Estimates for ideal, clean interfaces

Q: What does surrogate r²SCAN+rVV10 give for a RuAl (110)/B-type pentoxide-structured Nb2O5 (110) stack (remark: this method failed a lab check: a work of adhesion's change between two substrates)?
A: The work of separation is 1.33 J/m².

Q: What does surrogate r²SCAN+rVV10 give for a Li (110)/Sr-terminated orthorhombic perovskite-structured SrZrO3 (101) stack (remark: this method failed a lab check: a work of adhesion's change between two substrates)?
A: The work of separation is 0.9 J/m².

Q: What does surrogate r²SCAN+rVV10 give for Pm-3m LaMg(110) on P63/mmc Ti2AlC(0001)?
A: The work of separation is 2.62 J/m².

Task: estimate the surrogate r²SCAN+rVV10 result for Ti2AlC (0001) on a CuS2 (100) substrate.
Answer: work of separation 5.26 J/m²

Q: What does surrogate r²SCAN+rVV10 give for MgCu2 (111) on a MgO2H2 (0001) substrate (remark: this method failed a lab check: work of separation)?
A: The work of separation is 0.91 J/m².

Q: What does surrogate r²SCAN+rVV10 give for TiB2 (10-12) on a Ru2B3 (10-10) substrate?
A: The work of separation is 4.89 J/m².

Q: What does surrogate r²SCAN+rVV10 give for Ba2Bi2O5 (100) on an InS (100) substrate?
A: The work of separation is 0.42 J/m².

Task: estimate the surrogate r²SCAN+rVV10 result for Mo2N (100) on a MoP (10-10) substrate.
Answer: work of separation 3.15 J/m²

Q: What does surrogate r²SCAN+rVV10 give for BaNbO3 (100) on a CuRhO2 (10-14) substrate (remark: this method failed a lab check: work of separation)?
A: The work of separation is 2.74 J/m².

Q: What does surrogate r²SCAN+rVV10 give for Fm-3m NaBr(100) on Fd-3m ZnAl2O4(100)?
A: The work of separation is 0.87 J/m².

Q: What does surrogate r²SCAN+rVV10 give for YIr2 (111) on a Tl (0001) substrate?
A: The work of separation is 2.3 J/m².

Q: What does surrogate r²SCAN+rVV10 give for Pm-3m NbO(100) on Im-3m Cr(111)?
A: The work of separation is 3.59 J/m².